Properties predicted by machine learning for known or invented materials (not calculations)

- ordered RbFeAuSe5.5S0.5 (No. 2): ML-evGW0 estimated band gap 1.62 eV
- Cs2SbCl6 (Fm-3m), (331) surface: ML-DFT (r2SCAN) γ_surf 0.09 J/m^2
- AlGaN2(10-10) contacted by MoIr3: ML-DFT (r2SCAN) interfacial energy 2.58 J/m^2
- GaSb (F-43m), Ga vacancy, in the growth that favours it most: ML-r²SCAN with HSE06 band edges (remark: further charges may be stable) defect formation energy with EF halfway between the VBM and CBM 1.51 eV
- glassy Ge41Te47Ga12: ML-r²SCAN+rVV10 (remark: a learned potential made the glass) density ρ 5.44 g/cm3
- MgTi4Se8 (R-3m): ML-DFT (r2SCAN) plasma frequency ωp 2.11 eV
- RbMn9ZnPo4As4 (I4/mmm): ML-DFT (r2SCAN) bulk modulus K 24.0 GPa
- glassy Si0.42Y0.32Ta0.26O0.985N0.657: an ML model of a learned potential density ρ 5.31 g/cm3
- cubic InAs(110) with a cubic CoAl(110) overlayer: ML-r²SCAN+rVV10 (remark: this method failed a lab check) ideal work of separation 1.80 J/m^2
- LuCu4Al8 (I4/mmm), neutral Al vacancy, Al-rich: ML-DFT (r2SCAN) energy of formation 0.55 eV
- ordered ZnSi0.75Ge0.25Sb0.5As1.5(010) surface (No. 15), from the bulk band edges: ML-r²SCAN+rVV10 ionization energy 4.90 eV
- Zr3Sn7O20(010) surface (No. 65): ML-r²SCAN+rVV10 γ_surf 1.42 J/m^2
- Hf3GeSn4O12 (No. 160): ML-hybrid DFT (HSE06) (remark: without LO-TO splitting) highest Γ-point phonon frequency 806 1/cm
- VAgAu6 (No. 99): ML-DFT (r2SCAN) estimated band gap 0.00 eV
- Y3Sc21Te16S8 (No. 111): ML-r²SCAN, quasi-harmonic to first order direction-averaged linear expansion coefficient αL(300 K) computed with the r2SCAN functional 12.9 ×10⁻⁶ K⁻¹
- Ti3V (No. 223), V–Ti antisite pair, charge: 0: ML-DFT (r2SCAN) close anti-site pair energy 0.08 eV
- ZrS2 monolayer on a Ta(111) electrode: ML-r²SCAN+rVV10 unrelaxed interfacial cleavage energy 2.98 J/m^2
- H9C15I4Br2N3 (P213): ML-hybrid DFT (HSE06) high-frequency dielectric constant 3.27
- glassy 89.5ZnO–7.2Sc2O3–3.3Ta2O5 (mol%): an ML model of a learned potential density ρ 4.59 g/cm3
- BaSrYCrCu2As5 (No. 99): ML-DFT (r2SCAN) estimated band gap 0.00 eV
- MgIn2GeP4(110) surface (No. 31): an ML model of the study of adsorption in HSE06+D4 (starting from r²SCAN+rVV10's structures) energy change on hydrogen adsorption using the HSE06 hybrid functional with Grimme's D4 dispersion 0.37 eV
- Sn2CuSb (No. 123): ML-DFT (r2SCAN) plasma frequency ωp 8.61 eV
- Fm-3m KF(100) on Fm-3m MgS(100): ML-r²SCAN+rVV10 with HSE06 band edges valence band offset of KF with respect to MgS -4.58 eV
- GdIn13Se21 (Pmmm): ML-r²SCAN+rVV10 average electron effective mass 0.129 mₑ
- TlAu3In6GeSe13 (No. 146): ML-r²SCAN+rVV10 formation energy from the elements -0.46 eV per atom
- Fm-3m LiCl(100) on P63mc CdS(10-10): ML-r²SCAN+rVV10 with HSE06 band edges valence band offset of LiCl with respect to CdS -1.72 eV
- Ta3La/a-ZrO2: ML-DFT (r2SCAN) (remark: a learned potential made the glass) work of separation with slabs frozen at the interface geometry 2.95 J/m^2
- Na2CdTeS (No. 46): ML-DFT (r2SCAN) hole effective mass mh* 0.84 mₑ
- Li7TaS6 (No. 146), vacant Li site (VLi): ML-hybrid DFT (HSE06) (remark: further charges may be stable) ε(0/-) − Ev 0.76 eV
- Sr7Zn8GaSb7O6(011) surface (No. 2): ML-r²SCAN+rVV10 γ_surf 0.73 J/m^2
- Sc2GeS4 (No. 12), vacant Ge site (VGe): ML-r²SCAN+rVV10 with HSE06 band edges (remark: further charges may be stable) ε(0/-) − Ev 0.09 eV
- junction between LaScO3 and LaLuO3, coherently strained to (001)-oriented PbHf0.5Sn0.5O3: an ML model of a dielectric-dependent hybrid + SOC (remark: this method failed a lab check) valence band offset of LaScO3 with respect to LaLuO3 -0.33 eV